# Values estimated by a neural network for known or invented materials (not first-principles results)

non-crystalline Si0.51Te0.38La0.11O1.945 by ML-r2SCAN+rVV10 (remark: a learned potential made the glass) → mass density 4.13 g/cm3
KSb12Ir8Pt2 (Im-3) by ML-r2SCAN+rVV10 → shear modulus μ 61 GPa
(011) Ti6C4P surface (Cmcm) by ML-r2SCAN meta-GGA → WF 3.88 eV
I41/amd ThCl4(001) on F-43m MgTe(100) by ML-r2SCAN+rVV10 (remark: this method failed a lab check) → work of interfacial separation 0.45 J m-2